Learned estimates of DFT results for real and hypothetical materials:

When Sc6Ga8FeAu4 in R-3 is calculated with ML-r²SCAN, the estimated bandgap is 0.00 eV.
When the (001) surface of In7Ge3 in C2/m is calculated with ML-r²SCAN, the specific surface energy is 0.36 J m⁻².
When Al4 La10 Pb5 Si6 in Pmc2₁ is calculated with ML-r²SCAN+rVV10, the B0 is 62 GPa.
We ran ML-r²SCAN+rVV10 with HSE06 band edges on Pa-3 PtAs2(100) on P212121 Ag2GeO3(011) and found that its ΔEv (film relative to the substrate) is 0.79 eV.
We ran ML-r²SCAN+rVV10 on a Cu (111) coating on Zr-terminated SrZrO₃ (010) (orthorhombic perovskite structure) (remark: this method failed a lab check) and found that its ideal work of separation (W_sep) is 1.14 J m⁻².
We ran ML-r²SCAN+rVV10 on Ba1 Co4 O5 in I4̄ and found that its enthalpy of formation is -1.50 eV per atom.
When the (011̄3) Be1 Ge3 Mn3 Ni2 surface in P3m1 is calculated with ML-r²SCAN, the specific surface energy is 1.30 J m⁻².
We ran ML-HSE06 on NaScO2 in Cm and found that its static εr is 15.5.
We ran ML-DD-RSH-CAM on a N monovacancy in Ge1 N4 Si1 Zn2 in I4̄ (remark: further charges may be stable) and found that its (0/−) level relative to the valence band maximum is 4.08 eV.
We ran ML-r²SCAN with HSE06 band edges on an Al monovacancy in Al2 Te3 in C2/m (at the defect's most favorable μ limit) (remark: further charges may be stable) and found that its defect formation enthalpy with the Fermi energy at midgap is 0.73 eV.
When Br3 Cl1 Ge4 La4 N8 in P2₁/m (temperature: 300 K) is calculated with ML-r²SCAN, the lattice thermal conductivity κ_pure of isotopically pure material is 1.67 W/mK.
When B3 N1 Sc3 in P3̄m1 is calculated with ML-PBEsol, the shear modulus G is 129 GPa.
When the junction between Cd₀.₃₁₂₅Zn₀.₆₈₇₅Se and AlP₀.₈₇₅As₀.₁₂₅ on a (001) Al₀.₅₆₂₅Ga₀.₄₃₇₅P substrate is calculated with ML-HSE06 + SOC (remark: this method failed a lab check), the ΔEv (first layer relative to the second layer) is 0.26 eV.
When Cu1 F7 Rb2 Sc1 in Pnma is calculated with ML-r²SCAN (remark: without LO-TO splitting), the ω_max(Γ) is 578 cm^-1.
We ran ML-r²SCAN on Mg2 N2 Yb1 in P3̄m1 (remark: without LO-TO splitting) and found that its ω_max(Γ) is 545 cm^-1.
When the junction between PbSnO₃ and LaSc₀.₂₅Al₀.₇₅O₃ on a (001) BaTiO₃ substrate is calculated with an ML model of a dielectric-dependent hybrid + SOC (remark: this method failed a lab check), the ΔEv (first layer relative to the second layer) is 0.48 eV.